Estimates, from a fitted model

For each compound: ML-estimated Debye temperature θ_D [K]; ML-estimated rigidity modulus [GPa]
Er2.95Al0.8Si0.2 220 32.8
Cr0.42Ru0.58 440 107
ScGaCu4 380 61
LuMgSn 260 39.3
LaFePb3 150 22.9
ErFe4Au 310 57
Ag4Cu2O (space group Fd-3m) 220 29.3
HfAlPt2 230 54